Estimates for ideal, clean interfaces

surrogate r2SCAN+rVV10 predicts that a film of ZnTe(100) [F-43m] on LaOS(201) [Cmce] has a work of separation of 0.66 J/m².
surrogate r2SCAN+rVV10 gives a film of NdMg2(110) [Fd-3m] on PtS2(0001) [P-3m1] (remark: this method failed a lab check: work of separation) a work of separation of 2.11 J/m².
surrogate r2SCAN+rVV10 gives a film of NiSi2(111) [Fm-3m] on LuRh2(111) [Fd-3m] a work of separation of 3.96 J/m².
surrogate r2SCAN+rVV10 gives a film of CuAu3(100) [Pm-3m] on ZrO2(111) [P21/c] (remark: this method failed a lab check: work of separation) a work of separation of 1.06 J/m².
surrogate r2SCAN+rVV10 gives a film of Be(0001) [P63/mmc] on SnO2(100) [P42/mnm] (remark: this method failed a lab check: work of separation) a work of separation of 2.83 J/m².
surrogate r2SCAN+rVV10 predicts that a film of Nb2GaC(0001) [P63/mmc] on InS(010) [Pnnm] (remark: this method failed a lab check: work of separation) has a work of separation of 3.76 J/m².
surrogate r2SCAN+rVV10 gives a film of PdCoO2(01-12) [R-3m] on Zn2SnO4(010) [Imma] [spinel (110)] (remark: this method failed a lab check: work of separation) a work of separation of 1.68 J/m².
surrogate r2SCAN+rVV10 gives a film of MgPd(110) [Pm-3m] on Cu2SnTe3(121) [Imm2] a work of separation of 1.4 J/m².